Values estimated by a neural network for real and hypothetical materials:

1. Zr4Zn2Ge6TeS in P4mm: ML-r2SCAN estimated bandgap 0.00 eV